1. Ba3La3Cd3In [Amm2]: ML-DFT-r2SCAN shear modulus 12.1 GPa
2. β-(AlxGa1−x)2O3 (x = 0.625)–β-(AlxGa1−x)2O3 (x = 0.375) heterointerface on a (−201) β-Ga2O3 substrate: an ML model of a dielectric-dependent hybrid + spin-orbit coupling (remark: this method failed a lab check) electron barrier from the first layer into the second -0.45 eV
3. Rh(001) on CaZrO3(001) (orthorhombic perovskite structure): ML-r²SCAN+rVV10 (remark: this method failed a lab check) work of separation 1.74 J/m²
4. β-AlGaO3/β-AlIn0.25Ga0.75O3 on β-Al1.5Ga0.5O3(−201): an ML model of a dielectric-dependent hybrid + spin-orbit coupling (remark: this method failed a lab check) hole barrier from the first layer into the second -0.24 eV